Properties predicted by machine learning (not simulated directly).

Calculations on Ti3Ru on amorphous SiO2 with ML-r²SCAN (remark: a learned potential made the glass) yield an unrelaxed work of adhesion of 3.02 J/m².

Calculations on PdBi₂/1L-SnS₂ with ML-r2SCAN+rVV10 yield a rigid work of separation of 0.43 J/m².